Formula	Space group	Theory	Result
CoC6H8O4·2H2O	P-1	ML-HSE06	electronic permittivity 2.52
Na₆AlNb₃Si₆O₂₄	P-1	ML-r²SCAN	shear modulus 60 GPa